Predictions of a model fitted to DFT.

- orthorhombic BHBr3 (001) (Immm, no. 71): ML-r²SCAN+rVV10 surface energy γ 0.11 J m⁻²
- tetragonal BaMg2Ru2O7 (001) (I4/mmm, no. 139): ML-r2SCAN surface energy γ 0.97 J m⁻²